Properties predicted by machine learning (not simulated directly)

ML-HSE06 hybrid DFT run on CdMgS2 in Cm, No. 8, (010)-oriented surface, from the bulk band edges finished: ionisation energy = 6.94 eV
ML-r2SCAN meta-GGA run on In in P6/mmm, No. 191, dilute Ga impurity finished: solution energy E_sol (elemental solute reference) = 0.38 eV
ML-r2SCAN+rVV10 with HSE06 band edges run on I4/mmm Ba4As2O(001) on P63mc GaN(11-20) finished: VBO (Ba4As2O − GaN) = 1.58 eV
ML-r2SCAN meta-GGA run on crystalline V3ScC4/a-HfO2 (remark: a learned potential made the glass) finished: work of separation W_sep without relaxation = 1.85 J/m²
ML-r2SCAN meta-GGA run on MgLaO2 in R-3m finished: bulk modulus B0 = 132 GPa
ML-r2SCAN+rVV10 run on Au(111)–monolayer TiS3 interface finished: ideal work of separation (unrelaxed) = 0.64 J/m²
ML-r2SCAN meta-GGA run on CaSr2Pd4Rh2Si2 in P4/mmm, No. 123 finished: G = 42.1 GPa
ML-r2SCAN meta-GGA run on Zr3Se in P42/n, No. 86, (411)-oriented surface finished: vacuum work function = 3.41 eV